Neural-network predictions for known or invented materials (not simulated directly).

ML-r²SCAN+rVV10 gives amorphous Ti28Te46Se26 (remark: a learned potential made the glass) a formation energy E_f of -0.6 eV per atom. ML-r²SCAN+rVV10 gives amorphous (ZnO)0.901(La2O3)0.099 (remark: a learned potential made the glass) a formation energy E_f of -2.0 eV per atom. ML-r²SCAN+rVV10 predicts that amorphous Ga10Ge50Se40 (at.%) (remark: a learned potential made the glass) has a formation energy E_f of -0.1 eV per atom. ML-r²SCAN+rVV10 gives amorphous Zr85Fe8Ta7 oxide (remark: a learned potential made the glass) a formation energy E_f of -3.5 eV per atom. ML-r²SCAN+rVV10 gives amorphous H49B18Ir13Zr20 at 2.376 g/cm³ (remark: a learned potential made the glass) a formation energy E_f of -0.3 eV per atom. ML-r²SCAN+rVV10 predicts that amorphous 74SnO2·14ZnO·7SiO2·5GeO2 (remark: a learned potential made the glass) has a formation energy E_f of -1.8 eV per atom. ML-r²SCAN+rVV10 predicts that amorphous Ga61Ag39 oxide (remark: a learned potential made the glass) has a formation energy E_f of -1.6 eV per atom. ML-r²SCAN gives amorphous Fe66Hf19B15 (remark: a learned potential made the glass) a formation energy E_f of 0.0 eV per atom.